Values estimated by a neural network for materials that may not exist.

trigonal Te(101̄0) deposited on tetragonal BaS₃(001) by ML-r2SCAN+rVV10 => shortest distance across 3.13 Å